TiN (100) (Fm$\bar{3}$m) deposited on LaRhO$_3$ (001) (Pnma) was studied in ML-r²SCAN+rVV10 with HSE06 band edges (remark: this method failed a lab check), where its electron barrier equals 0.90 eV.
CsGe$_7$Se$_8$S$_6$ (space group P1) was studied in ML-r²SCAN+rVV10, where its bulk modulus equals 14.9 GPa.
a-Ni$_{0.72}$In$_{0.15}$Se$_{0.13}$ was studied in ML-r²SCAN+rVV10 (remark: a learned potential made the glass), where its Young's modulus equals 83 GPa.
CoAl (110) (Pm$\bar{3}$m) deposited on AgInS$_2$ (103) (I$\bar{4}$2d), lattice match 3 was studied in ML-r²SCAN+rVV10 with HSE06 band edges (remark: this method failed a lab check), where its electron barrier equals 0.17 eV.
HfNbSi (space group Fmmm) was studied in ML-DFT-r2SCAN, where its estimated band gap equals 0.00 eV.
Within ML-r²SCAN+rVV10, a-Ge$_{0.14}$Te$_{0.32}$Se$_{0.54}$ (remark: a learned potential made the glass) is found to have a Young's modulus of 15.7 GPa.
EuAuSn (space group Imm2) was studied in ML-DFT-PBEsol, where its phonon-limited resistivity at 300 K equals 39.6 μΩ cm.
Within ML-r²SCAN+rVV10, H11Au3C11O4 (space group C2) is found to have a hole mass of 1.62 m_e.
a Mo$_8$P$_5$ contact to GaN (0001) was studied in ML-r²SCAN with HSE06 band edges (remark: this method failed a lab check), where its electron barrier equals 0.99 eV.
Within ML-r²SCAN+rVV10 with HSE06 band edges, ZrRu (110) (Pm$\bar{3}$m) deposited on ZnS (100) (F$\bar{4}$3m) (remark: this method failed a lab check) is found to have an electron barrier of 1.48 eV.
A dilute Rh dopant in Bi (space group R$\bar{3}$m) was studied in ML-r²SCAN+rVV10, where its heat of solution from its element equals 1.18 eV.
Within ML-r²SCAN+rVV10, the (0 1 0) surface of BaSnPHO$_5$ (space group P1) is found to have a surface energy of 0.53 J/m2.
Within ML-DFT-r2SCAN, ZnGeSiO$_5$ (space group Pc) is found to have an estimated band gap of 3.59 eV.
the YSe (100) (Fm$\bar{3}$m)/Sc$_2$Si$_2$O$_7$ (110) (C2/m) interface was studied in ML-r²SCAN+rVV10 (remark: this method failed a lab check), where its work of separation equals 0.76 J/m².
The Bi–V antisite pair in BiVO$_4$ (space group P2/c) (charge: 0) was studied in ML-DFT-r2SCAN, where its energy to exchange two nearby atoms equals 2.36 eV.
O-site Cl (ClO) in Ca$_6$HfO$_8$ (space group Fm$\bar{3}$m) was studied in ML-DFT-HSE06 (remark: further charges may be stable), where its transition level above valence band (+1/0) equals 5.36 eV.
Within ML-DFT-r2SCAN, WMoIn$_2$ (space group P4/mmm) is found to have a plasma frequency of 4.42 eV.
Within ML-HSE06 with spin–orbit coupling, the GaSb$_{0.3125}$P$_{0.6875}$/In$_{0.625}$Al$_{0.25}$Ga$_{0.125}$As$_{0.3125}$P$_{0.6875}$ interface, coherently strained to (001)-oriented GaAs (remark: this method failed a lab check) is found to have an electron barrier from the first layer into the second of -0.23 eV.
Within ML-r²SCAN+rVV10 with HSE06 band edges, a vacant N site (VN) in C$_7$H$_3$Br$_2$N (space group C2/m) (in the growth that favours it most) (remark: further charges may be stable) is found to have a formation energy with Fermi level in mid gap of 2.08 eV.
The (3 0 1) surface of BiOI (space group I4$_1$/amd) (from the bulk band edges) was studied in ML-DFT-r2SCAN, where its ionization energy equals 6.23 eV.
amorphous Zr54Se46 oxide was studied in ML-r²SCAN+rVV10 (remark: a learned potential made the glass), where its density equals 4.70 g/cm³.
Within ML-r²SCAN+rVV10 with HSE06 band edges, Fd-3m Ti2C(100) on I-42d SiO2(110) (remark: this method failed a lab check) is found to have an electron barrier of 2.61 eV.
CaYCuTe2S (space group Cmcm) (at 300 K) was studied in ML-r²SCAN+rVV10, where its isotopically pure lattice thermal conductivity equals 1.87 W/(m K).
Within ML-r²SCAN+rVV10, the Ti$_2$AlC (0001) (P6$_3$/mmc)/ScBO$_3$ (10$\bar{1}$4) (R$\bar{3}$c) interface (remark: this method failed a lab check) is found to have a work of separation of 1.95 J/m².